Formula, Theory, Remark, per-atom formation energy [eV/atom]
amorphous As36Ga13Se51, ML-r2SCAN+D3, a learned potential made the glass, -0.2
amorphous As95Ti5 oxynitride with 14% N, ML-DFT (r2SCAN), a learned potential made the glass, -1.6
amorphous Ga76Al24 oxide, ML-DFT (r2SCAN), a learned potential made the glass, -2.5
amorphous Si55Mg45 oxynitride with 16% N, ML-DFT (r2SCAN), a learned potential made the glass, -2.6
"silicon scandium tantalum oxynitride glass (Sc/(Si+Sc+Ta) = 0.29, Ta/(Si+Sc+Ta) = 0.05, N/(N+O) = 0.32)", ML-DFT (r2SCAN), a learned potential made the glass, -2.5
Si0.66Mg0.34O1.66 glass, ML-DFT (r2SCAN), a learned potential made the glass, -2.9
Ta0.42Al0.37Si0.21O2.02 glass, ML-DFT (r2SCAN), a learned potential made the glass, -3.0
"silicon aluminum oxynitride glass (Al/(Si+Al) = 0.19, N/(N+O) = 0.2)", ML-DFT (r2SCAN), a learned potential made the glass, -2.5
amorphous Si72Sc19Ti9 oxynitride with 37% N, ML-DFT (r2SCAN), a learned potential made the glass, -2.3
amorphous Si41La31Ta28 oxynitride with 39% N, ML-DFT (r2SCAN), a learned potential made the glass, -2.4
amorphous Te46Mg45Y9 oxide, ML-DFT (r2SCAN), a learned potential made the glass, -2.2
Ti0.52Si0.29Y0.19O1.9 glass, ML-DFT (r2SCAN), a learned potential made the glass, -3.1
amorphous Ge61Te27S12, ML-r2SCAN+D3, a learned potential made the glass, 0.0
"amorphous Al2O3–MgO–SiO2 (23.5 mol% Al2O3, 43.2 mol% MgO, 33.3 mol% SiO2)", ML-DFT (r2SCAN), a learned potential made the glass, -3.0
amorphous As35Ga8Se39Te18, ML-r2SCAN+D3, a learned potential made the glass, -0.1
Ga0.13Si0.12S0.75 glass, ML-r2SCAN+D3, a learned potential made the glass, -0.4